Crystal, Space group, Theory, Remark, Result
glassy Hf0.89Sr0.11O1.89, -, ML-r2SCAN+rVV10, a learned potential made the glass, density ρ 8.89 g/cm^3
triclinic K2Co(SeO4)2·2H2O, "P-1, No. 2", ML-r2SCAN+U, -, hole effective mass mp* 18.0 mₑ